{"formula": "Ba1 Mg4 O12 Sb2 Zn2", "sg": "P4/mmm, tetragonal", "xc": "ML-r2SCAN", "estimated band gap [eV]": 2.4}
{"formula": "Au1 Pd1 Se4", "sg": "P2/m, monoclinic", "xc": "ML-r2SCAN", "estimated band gap [eV]": 0.0}
{"formula": "Co1 Ru3 Zr4", "sg": "P4/mmm, tetragonal", "xc": "ML-r2SCAN", "estimated band gap [eV]": 0.0}
{"formula": "Na8 P4 Sn1", "sg": "Fd-3m, cubic", "xc": "ML-r2SCAN", "estimated band gap [eV]": 0.9}
{"formula": "Na1 Np2 Rb1 S4", "sg": "Cmcm, orthorhombic", "xc": "ML-r2SCAN", "estimated band gap [eV]": 0.4}
{"formula": "Br6 Cd4 Se1", "sg": "Ccc2, orthorhombic", "xc": "ML-r2SCAN+rVV10", "estimated band gap [eV]": 2.4}
{"formula": "BaNi(PO4)2", "sg": "P-3", "xc": "ML-r2SCAN+U", "estimated band gap [eV]": 1.6}
{"formula": "N2 Ru2 Sc1 Si1", "sg": "Pmmm, orthorhombic", "xc": "ML-r2SCAN", "estimated band gap [eV]": 0.0}
{"formula": "Na2LiMn3O12", "sg": "P-3m1", "xc": "ML-r2SCAN+U", "estimated band gap [eV]": 1.7}
{"formula": "Pd9 Sn2 Zr1", "sg": "P4/mmm, tetragonal", "xc": "ML-r2SCAN", "estimated band gap [eV]": 0.0}
{"formula": "Au1 Cu1 In1 Pt1", "sg": "I-4m2, tetragonal", "xc": "ML-r2SCAN", "estimated band gap [eV]": 0.0}
{"formula": "Cs1 Nb1 O6 W2", "sg": "C2/m, monoclinic", "xc": "ML-r2SCAN+rVV10", "estimated band gap [eV]": 0.9}